# Learned estimates of DFT results

amorphous silicon-arsenic-selenium (9 at.% Si, 11 at.% As and 80 at.% Se) was studied in an ML model of a learned potential, where its mass density equals 3.9 g/cm^3.
Within ML-r²SCAN, monoclinic Ba$_{6}$MgSn$_{3}$WO$_{15}$ (#7) is found to have a hole effective mass m$_{h}$* of 4 mₑ.
Within ML-r²SCAN, the (001) surface plane of tetragonal Ca$_{3}$MgSc$_{2}$SnSe$_{5}$ (#122) (from the bulk band edges) is found to have an E$_{vac}$ − E$_{VBM}$ of 3.7 eV.
P63mc CdSe(11-20) on P42/mnm FeF2(101) was studied in ML-r2SCAN+rVV10 with HSE06 band edges, where its valence band offset of CdSe with respect to FeF$_{2}$ equals -0.1 eV.
triclinic C$_{12}$H$_{21}$NO$_{2}$ (#2) was studied in ML-r²SCAN, where its electron effective mass equals 7 mₑ.
Within ML-r²SCAN, La3Gd9V3Ag5 (P21) is found to have a shear modulus G of 19 GPa.
I-42d AgAlTe2(101) on Pnma GeSe(100) was studied in ML-r2SCAN+rVV10 (remark: this method failed a lab check), where its separation work equals 0.3 J/m2.
Within ML-r2SCAN+rVV10, ordered BaTe0.25Se0.25S0.5 (No. 2) (for T = 300 K) is found to have a k$_{L}$ (no isotope scattering) of 3.1 W m⁻¹ K⁻¹.
Pt3In on H-terminated diamond(110) was studied in ML-r²SCAN, where its interface energy equals 0.4 J/m2.
A Ni dopant on a Na site in tetragonal NaMgSb (#129) was studied in ML-r2SCAN with HSE06 band edges (remark: further charges may be stable), where its donor level (0/+) above E$_{v}$ equals 0.3 eV.
Interstitial H in monoclinic LaV$_{3}$O$_{9}$ (#11) (growth conditions giving the lowest defect formation energy) was studied in ML-r2SCAN with HSE06 band edges (remark: further charges may be stable), where its formation energy ΔE$_{f}$ with the Fermi level at the center of the bandgap equals 0.0 eV.
Within ML-r²SCAN, triclinic K$_{3}$NaLi$_{2}$Th$_{6}$O$_{15}$ (#2) is found to have an electron effective mass of 0.9 mₑ.